Estimated by a model fitted to DFT

Formula; Space group; Case; Method; Remark; Result
cubic Sc2O3; Ia-3; Cl on O's site next to interstitial Na; ML-estimated HSE06; shallow levels aren't counted; ε(4+/2+) − E_v 0.1 eV
zinc blende gallium phosphide; -; bromine–oxygen defect pair (Br_P–O_P); ML-HSE06; -; binding energy of the complex for (Br_P–O_P)^{1+} from Br_P^{2+} + O_P^{1-} (energy cost of separating the pair) 1.36 eV
sphalerite (zinc sulfide); -; scandium–cobalt defect pair (Sc_Zn–Co_i); surrogate HSE06; -; binding energy of the complex for E_F at midgap (energy cost of separating the pair) -0.28 eV
wurtzite aluminum nitride; -; gallium–scandium defect pair (Ga_N–Sc_Al); ML-estimated HSE06; shallow levels aren't counted; E_c − ε(1-/2-) 1.09 eV
anatase titanium dioxide; -; lutetium–nitrogen defect pair (Lu_Ti–N_i); ML-estimated HSE06; -; binding energy of the complex for (Lu_Ti–N_i)^{1-} from Lu_Ti^{1-} + N_i^{0} (energy cost of separating the pair) 0.2 eV
rhombohedral perovskite lanthanum aluminate; -; gallium–indium defect pair (Ga_Al–In_La); ML-HSE06; -; binding energy of the complex for (Ga_Al–In_La)^{2+} from Ga_Al^{1+} + In_La^{1+} (energy cost of separating the pair) 0.13 eV
wurtzite GaN; P63mc; Cd on Ga's site next to Na on Ga's site; ML-HSE06; shallow levels aren't counted; ε(0/1-) − E_v 0.76 eV
m-zirconia; -; lanthanum–lithium defect pair (La_Zr–Li_i); surrogate HSE06; -; binding energy of the complex for neutral pair from neutral constituents (energy cost of separating the pair) 4.67 eV